Calculated results with some random noise added

| Crystal | Case | Functional | Remark | Result |
|---|---|---|---|---|
| monoclinic HfO2 | complex of one Ti atom in place of a host Hf atom and the F interstitial at nearest-neighbour separation | approximate HSE06 | Ti_Hf–F_i can rearrange into a lower defect | energy of the -2/-3 transition above the valence band top 5.79 eV |
| monoclinic ZrO2 | C on O's site next to Sc on Zr's site | approximate HSE06 | - | binding energy (positive if they attract) (C_O(+2) + Sc_Zr(-1) → C_O–Sc_Zr(+1)) 0.9 eV |
| 4H-SiC | Ge substituting for Si next to the Mg-on-Si substitution | approximate HSE06 | - | energy released by the reaction Ge_Si(0) + Mg_Si(+1) → Ge_Si–Mg_Si(+1) -0.06 eV |
| wurtzite GaN | interstitial Mg atoms, q = +2 | approximate r2SCAN | - | hopping barrier for long-range diffusion (in all three dimensions) 2.18 eV |
| θ-Al2O3 | nearest-neighbour pair of the Hf_Al substitutional defect and the Si-on-Al substitution | approximate HSE06 | - | ε(-1/-2) − E_V 6.11 eV |
| silicon | one S atom in place of a host Si atom and O at an interstitial site side by side | approximate HSE06 | - | binding energy of the 0 complex 0.4 eV |
| β-Ga2O3 | nearest-neighbor pair of substitutional nitrogen on the oxygen sublattice and a Fe_Ga substitution | approximate HSE06 | the host may rearrange around Fe_Ga–N_O(+4); Fe_Ga–N_O(+4) may not be converged | pair binding energy (Fe_Ga(0) + N_O(+4) → Fe_Ga–N_O(+4)) -0.01 eV |